## ML BiOBr/Sb(0001) interface
ML-r²SCAN+rVV10 results
unrelaxed work of separation W<sub>sep</sub>: 0.24 J/m^2

## HgTlAlSe<sub>4</sub> [No. 82]
ML-r²SCANh results
remark: without LO-TO splitting
top zone-centre optical mode: 361 cm^-1

## CuAgPtO<sub>3</sub> [No. 12]
ML-r2SCAN results
electron band mass: 0.79 m₀

## LaPSe<sub>4</sub> [No. 11]
ML-r²SCAN+rVV10 results
modulus of elasticity in shear: 9.6 GPa

## MgAuZn<sub>2</sub> (107) surface [No. 139]
ML-r2SCAN results
workfunction: 4.13 eV

## Li(110) on a PbF<sub>2</sub>(111) substrate
ML-r²SCAN+rVV10 results
remark: this method failed a lab check
work of interfacial separation per unit area: 1.33 J/m^2

## Na<sub>15</sub>Al<sub>10</sub>Cr<sub>5</sub>Bi<sub>2</sub>Au<sub>4</sub> [No. 119]
ML-r2SCAN results
modulus of elasticity in shear: 19.9 GPa

## Fm-3m PrH<sub>2</sub>(111) deposited on P-3m1 La<sub>2</sub>O<sub>3</sub>(0001), fit 3
ML-r²SCAN+rVV10 with HSE06 band edges results
remark: this method failed a lab check; 4f levels left out
n-type SBH: 1.09 eV